Learned estimates of DFT results for known or invented materials:

Formula & Space group & Method & Reflectance (550 nm) [%] \\
\hline
La6Cu5Si & Cmmm & ML-r2SCAN meta-GGA & 52.7 \\